(100)-oriented IrAl4Ra3O12 surface (P4/mbm) / ML-DFT (r2SCAN) / surface formation energy: 1.12 J m⁻²
WNa3O3F3 (R3) / ML-hybrid DFT (HSE06) / high-frequency dielectric constant: 2.35